Surrogate-model predictions

orthorhombic ditungsten carbide (010)/rhombohedral magnesium cyanamide (01-12) | ML-predicted r2SCAN+rVV10 (remark: this method failed a lab check: work of separation) | W_sep 1.6 J/m²
hexagonal hafnium(0001)/tetragonal copper gallium sulfide (103) | ML-predicted r2SCAN+rVV10 (remark: this method failed a lab check: work of separation) | W_sep 3 J/m²
P63/mmc ZrNi3(10-10) on Pnma PdGe(101) | ML-predicted r2SCAN+rVV10 | W_sep 3.3 J/m²
P4/mmm TiAl(110) on I4/mmm Sr2TiO4(001) | ML-predicted r2SCAN+rVV10 (remark: this method failed a lab check: work of separation) | W_sep 2.1 J/m²
pyrochlore bismuth iridate (100)/tetragonal RuIn3(001) | ML-predicted r2SCAN+rVV10 (remark: this method failed a lab check: work of separation) | W_sep 3 J/m²
trigonal Ni2In3(0001)/rhombohedral PdCoO2(0001) | ML-predicted r2SCAN+rVV10 | W_sep 3.6 J/m²
fcc silver(111)/Chevrel-phase Mo3Te4(10-11) | ML-predicted r2SCAN+rVV10 | W_sep 1.2 J/m²
Im-3m Li(110) on P63/mmc BN(0001) | ML-predicted r2SCAN+rVV10 (remark: this method failed a lab check: work of separation) | W_sep 0.2 J/m²
cubic ScAuSn(110)/cubic indium antimonide (100) | ML-predicted r2SCAN+rVV10 | W_sep 1.4 J/m²
iridium(111)/molybdenum disilicide (001) | ML-predicted r2SCAN+rVV10 (remark: this method has passed no lab check, and failed one on pairs that react) | W_sep 4.8 J/m²
tantalum(110)/lanthanum phosphate (001) | ML-predicted r2SCAN+rVV10 (remark: this method failed a lab check: a work of adhesion's change between two substrates) | W_sep 1.2 J/m²
CsCl-type YbIn(111)/β-Ta2N(0001) | ML-predicted r2SCAN+rVV10 | W_sep 3 J/m²